formula	symmetry	functional	imaginary dielectric function ε_2 (interband only) at 1.5 eV
orthorhombic MgHfAs2	Pnnm, no. 58	ML-r²SCAN	16.9
monoclinic ZnFeW2	P2_1, no. 4	ML-r²SCAN	34.2
Ti2GaSiPd11	P4/nmm	ML-r²SCAN	48.4
CaCu2Pd9	P6/mmm	ML-r²SCAN	24.5
rhombohedral Sr3Pd8Sb	R3m, no. 160	ML-r²SCAN	22.1
hexagonal Pt2GeBi	P-6m2, no. 187	ML-r²SCAN	26.4
Sr3PdZn	Pmmn	ML-r²SCAN	14.1
Ta2Co3Al	P63/mmc	ML-r²SCAN	32.7
orthorhombic LaPdCuMn5	Imm2, no. 44	ML-r²SCAN	27.0
monoclinic Y3Pd7Si4	C2/m, no. 12	ML-r²SCAN	21.6
Ti4CuInN2	P-6m2	ML-r²SCAN	23.9
monoclinic AlPdTe4	P2/m, no. 10	ML-r2SCAN+rVV10	25.5